Estimates from a network trained on simulations for real and hypothetical materials.

We ran ML-r2SCAN+rVV10 on ordered Sn₀.₅Ge₀.₅BrCl (P2₁, monoclinic) and found that its compression modulus is 11.5 GPa.
We ran ML-r2SCAN and r2SCAN+rVV10 on Na1 Np1 Rb2 S4 (P2/m, monoclinic) and found that its εs is 10.5.
When Cr3 Ru8 Sr1 (Cm, monoclinic) is calculated with ML-r²SCAN, the modulus of rigidity is 73 GPa.
We ran ML-r²SCAN on Cu1 Rh9 W2 (P4/mmm, tetragonal) and found that its compression modulus is 282 GPa.
We ran ML-HSE06 on Li3Ba2C6O6N6F (P63/m) and found that its predicted band-gap energy is 6.00 eV.
We ran ML-r²SCAN on I3 La2 N1 (001) (Cmme, orthorhombic) and found that its VBM depth below vacuum is 6.34 eV.
When Ga4 In6 Sn1 (I4/mmm, tetragonal) is calculated with ML-r²SCAN, the electrical resistivity at 300 K is 24.0 μΩ cm.
We ran ML-r2SCAN with HSE06 band edges on F on O's site in Lu2O3 (Pccn) (in the growth that favours it most) (remark: further charges may be stable) and found that its ΔHf (EF = E_VBM + Eg/2) is -1.37 eV.